| crystal | symmetry | system | theory | γ_surf [J/m^2] |
|---|---|---|---|---|
| V2W3 | I4/mmm | (105) surface | ML-r²SCAN | 3.34 |